Estimated by a model fitted to DFT

| formula | functional | remark | work of separation [J/m^2] |
|---|---|---|---|
| hexagonal CdS(0001)A with an orthorhombic PtGe2(110) overlayer | ML-predicted r2SCAN+rVV10 | this method failed a lab check: work of separation | 0.9 |
| monoclinic GaTe(20-1) with a tetragonal CdSnAs2(100) overlayer | ML-predicted r2SCAN+rVV10 | - | 0.2 |
| R-3c NaNO3(10-11) on R-3 Ba2BiSbO6(11-20) | ML-predicted r2SCAN+rVV10 | - | 0.5 |
| Re-terminated rhenium diboride-structured ReB2(0001) with a Pt(111) overlayer | ML-predicted r2SCAN+rVV10 | this method has passed no lab check, and failed one on pairs that react | 5.7 |
| I4/mmm BaO2(001) on I-42d ZnGeP2(100) | ML-predicted r2SCAN+rVV10 | - | 1.9 |
| rhombohedral CrGeTe3(0001) with a fcc Ag(100) overlayer | ML-predicted r2SCAN+rVV10 | this method failed a lab check: work of separation | 0.8 |
| cubic Mo3Si(110) with a bcc Na(110) overlayer | ML-predicted r2SCAN+rVV10 | - | 1.5 |
| Fm-3m LaMg3(110) on Fm-3m Ir2P(110) | ML-predicted r2SCAN+rVV10 | - | 3.5 |
| hexagonal LaSeF(0001) with a tetragonal Nb3Si2(100) overlayer | ML-predicted r2SCAN+rVV10 | this method failed a lab check: work of separation | 1.3 |
| fcc Rh(110) with a MAX-phase Ti2AlN(10-10) overlayer | ML-predicted r2SCAN+rVV10 | - | 3.4 |
| orthorhombic W2C(101) with a fcc Cu(111) overlayer | ML-predicted r2SCAN+rVV10 | - | 3.6 |
| rutile-structured SnO2(101) with a Pb(001) overlayer | ML-predicted r2SCAN+rVV10 | this method failed a lab check: a work of adhesion's change between two substrates | 1 |
| lithiophosphate-structured Li3PO4(010) with a Ca(111) overlayer | ML-predicted r2SCAN+rVV10 | this method failed a lab check: a work of adhesion's change between two substrates | 0.6 |
| cubic Si(110) with a tetragonal Nb3B2(100) overlayer | ML-predicted r2SCAN+rVV10 | this method failed a lab check: work of separation | 3.9 |
| monoclinic Sc2Si2O7(010) with a hexagonal TaSi2(0001) overlayer | ML-predicted r2SCAN+rVV10 | this method failed a lab check: work of separation | 1.7 |
| orthorhombic ScGe(111) with a hexagonal Co(0001) overlayer | ML-predicted r2SCAN+rVV10 | - | 2.9 |
| rhombohedral CuGaO2(01-12) with a SiC(100) [F-43m] overlayer | ML-predicted r2SCAN+rVV10 | - | 3 |
| C2/m Ni3Sn4(100) on P63/mmc AuSn(10-11) | ML-predicted r2SCAN+rVV10 | - | 2.2 |
| tetragonal NbPd3(101) with a cubic V3Sn(110) overlayer | ML-predicted r2SCAN+rVV10 | - | 5.3 |
| Pm-3m TmIn3(111) on I-42d ZnGeAs2(101) | ML-predicted r2SCAN+rVV10 | this method failed a lab check: work of separation | 1.1 |
| cubic ZrRh3(100) with a tetragonal MnPd(001) overlayer | ML-predicted r2SCAN+rVV10 | - | 5.4 |
| Pnnm CuSe2(101) on C2/m As2Te3(201) | ML-predicted r2SCAN+rVV10 | this method failed a lab check: work of separation | 0.3 |
| Fm-3m Cu(111) on F-43m BeS(110) | ML-predicted r2SCAN+rVV10 | this method failed a lab check: work of separation | 0.9 |
| I4/mmm Y2BiO2(101) on Pm-3m YMg(110) | ML-predicted r2SCAN+rVV10 | - | 1.6 |